Approximate values from a learned model for real and hypothetical materials (not calculations):

[ML-r²SCAN with HSE06 band edges] Ta2B on GaP(001) (remark: this method failed a lab check): n-type Schottky barrier height = 1.0 eV
[ML-HSE06 hybrid DFT] Sr7Y14Zn2Te29S [Pm]: estimated electronic band gap = 1.2 eV
[an ML model of a dielectric-dependent hybrid+SOC] junction between β-(InxGa1−x)2O3 (x = 0.25) and β-(AlxGa1−x)2O3 (x = 0.625), (001) orientation, at the in-plane lattice constant of β-Ga2O3 (remark: this method failed a lab check): CBM of the second layer relative to the first layer = 1.4 eV
[ML-r²SCAN on a learned potential's paths] Ni3InAg2 [P4/mmm], Ni migration by the interstitial mechanism, path: the easiest: E_mig = 0.4 eV
[ML-r²SCAN+rVV10] trigonal YTm6Ge2P3S10 [P-31m] (remark: without LO-TO splitting): highest-frequency Γ mode without LO–TO splitting = 425 cm⁻¹
[ML-r²SCAN+U] Mg2Nb2AlV2FeO16 [P21], (201) surface, from the bulk band edges: ionization energy = 7.7 eV
[ML-r2SCAN meta-GGA] hexagonal Hf6BAs2 [P-62m]: plasma energy ħω_p = 2.5 eV
[ML-r²SCAN with HSE06 band edges] MoB/BP (001) (remark: this method failed a lab check): n-type Schottky barrier height = 1.3 eV
[ML-HSE06+SOC] junction between Si1−xGex (x = 0.90625) and Si1−xGex (x = 0.34375), (001) orientation, at the in-plane lattice constant of Si0.375Ge0.625 (remark: this method failed a lab check): VBM of the first layer relative to the second layer = 0.5 eV
[ML-r²SCAN+rVV10] tetragonal Ba2ThS6 [P42/nmc]: bulk elastic modulus = 52 GPa
[ML-r²SCAN+D4] Cu4WO5 [Cmc21], (112) surface: ionization energy = 5.2 eV
[an ML model of a dielectric-dependent hybrid+SOC] junction between AgNbO3 and SrTiO3, (001) orientation, at the in-plane lattice constant of GdScO3 (remark: this method failed a lab check): CBM of the second layer relative to the first layer = 0.6 eV
[ML-r²SCAN with HSE06 band edges] orthorhombic Al2O3 (aluminum(III) oxide) [Pbcn], Yb_Al (remark: further charges may be stable): (+/0) thermodynamic transition level above the valence band edge = 1.3 eV
[ML-r²SCAN+D3] a-Ge0.22Sb0.12Se0.66 (remark: a learned potential made the glass): estimated band gap E_g excluding band-tail states = 1.7 eV
[ML-r²SCAN+rVV10] monolayer GeS on VS2: unrelaxed work of separation W_sep = 0.3 J/m2
[ML-r2SCAN meta-GGA] ScZn12/Ga2AsSb (001): interfacial energy σ = 0.6 J/m2